Estimated by a model fitted to DFT

| Compound | Theory | Remark | Work of separation [J/m²] |
|---|---|---|---|
| TbZn(111) with a Hf2S(10-12) overlayer | ML-estimated r2SCAN+rVV10 | - | 2.94 |
| P4/nmm HfSiS(001) on I4/mcm Ba3SiO5(001) | ML-estimated r2SCAN+rVV10 | this method failed a lab check: work of separation | 0.44 |
| Pm-3m BaZrO3(110) on Fddd SrN6(011) | ML-estimated r2SCAN+rVV10 | - | 1.38 |
| TbMg(100) with an YPd3(100) overlayer | ML-estimated r2SCAN+rVV10 | - | 3.57 |